These calculated values have been blurred a little, so none is exact.

With approximate HSE06, the (-1/0) CTL above the VBM for a monovacancy paired with O at an interstitial site in diamond-cubic germanium (No. 227) is 0.15 eV.
The table lists the approximate r2SCAN impurity segregation energy (interface minus bulk GaN) for Bi in place of N at the interface of Al0.25Ga0.75N on GaN(0001) (2.85×10¹⁴ per cm²) as 0.0 eV.
For interstitial Mn (Mn_i) diffusion in α-quartz germanium(IV) oxide (No. 152, charge state +2, unpaired electrons: 5), approximate r2SCAN gives the upper bound to the energy barrier for migration in three dimensions as about 2.1 eV.
For the association energy (Fermi energy at the conduction band edge, positive if bound) of an Y-on-Al substitution paired with an Y-on-Al substitution in wurtzite aluminium nitride (No. 186), approximate HSE06 yields 0.16 eV.
According to approximate HSE06, the association energy (neutral defects, positive if bound) for Zn on Ga's site next to Zn on Ga's site in InGaZnO4 (P2/m, an ordered alloy) equals about 0.45 eV.
Note that the approximate r2SCAN+rVV10 rigid work of separation for 1L-WS2 in contact with Ga(010) is about 0.10 J/m^2.
[approximate r2SCAN (VASP, relaxed, spin orbit: False)] The dopant segregation energy referenced to the bulk for the Al_Si defect coordinated to 1 Hf and 4 Si at site 1 in plane 2 of Si/a-Hf0.50Si0.50 junction sample 2 is -1.13 eV.
The impurity segregation energy (interface minus bulk Si0.5Ge0.5) obtained with approximate r2SCAN for Bi substituting for Ge or Si at the Si0.5Ge0.5/Si(110) heterointerface (sheet concentration of 0.6×10¹⁴ atoms/cm²) (remark: the alloy is an ordered stand-in) is about 0.01 eV.
The predicted lowest calculated energy vs. the NN pair (charge -2, separation 4.06 Å) for a N-on-O substitution paired with an Y-on-Zr substitution in zircon-type ZrSiO4, using approximate r2SCAN, is -0.33 eV.
The unrelaxed work of adhesion for a crystalline Hf3Tl gate electrode on a-Al2O3 (remark: a learned potential made the glass), according to approximate r2SCAN, is about 4.1 J/m^2.
The table lists the approximate r2SCAN+rVV10 with HSE06 band edges conduction-band offset (Cu2CdGeTe4 minus GeO2) for GeO2(100) (P4_2/mnm) with a Cu2CdGeTe4(001) (I-42m) overlayer as about 0.74 eV.
The approximate HSE06 result for the migration barrier for 3D diffusion of interstitial In (In_i) diffusion in bixbyite yttrium sesquioxide (No. 206, charge state +3) is 0.8 eV.
For reference, the approximate PBE0 association energy (Al_Ga^0 + O_i^0 → (Al_Ga-O_i)^0, positive if bound) for Al on Ga's site next to interstitial O in InGaZnO4 (P2/m, an ordered alloy) is about 0.0 eV.
Modelling S in place of Ge or Si at the interface of Si0.5Ge0.5 on Si(110) (1.19×10¹⁴ per cm²) (remark: the alloy is an ordered stand-in) with approximate HSE06, one finds that the energy change on moving the impurity from the main interface site to the Ge site in the first atomic layer of Si0.5Ge0.5 is about 0.01 eV.
The value we adopt for the approximate r2SCAN with HSE06 band edges Schottky barrier Φ_n of the interface between WGe2 and 4H-SiC(0001) (remark: this method failed its lab check) is about 1.68 eV.
As for Zn on Si's site next to interstitial Na in diamond cubic Si (Fd-3m), the association energy (neutral defects, positive if bound) with approximate HSE06 comes out at 1.1 eV.
Using approximate r2SCAN, we find that the activation energy of the diffusion coefficient for Zn migration by the vacancy mechanism in Pt (Fm-3m, fcc, on Pt's site, paired with a vacancy of Pt) is 2.11 eV.
